YMg3Ni8 in #160 / ML-r²SCAN / estimated band gap 0.00 eV
junction between PbZrxSn1−xO3 (x = 0.25) and PbZrxSn1−xO3 (x = 0.5), coherently strained to (001)-oriented BaHf0.75Ti0.25O3 / an ML model of a dielectric-dependent hybrid + spin-orbit coupling (remark: this method failed a lab check) / hole barrier from the first layer into the second -0.09 eV
amorphous Sc64Al26Si10 oxide / ML-HSE (remark: a learned potential made the glass) / estimated gap with tail states 5.29 eV
V3MoN4 in #115 / ML-r²SCAN / bulk modulus 326 GPa
LaCu5Si in #189, (10-10) surface / ML-r²SCAN / work function 3.10 eV
BiO(HCO3) in #14, (100) surface, from the bulk band edges / ML-r²SCAN+rVV10 / ionization potential 6.73 eV
La4MgZnO12 in #60 / ML-r²SCAN / mean linear thermal expansion at 300 K 10.0 ppm/K
MgMnGeTe3 in #31 / ML-r²SCAN+rVV10 / hole mass 0.69 m_e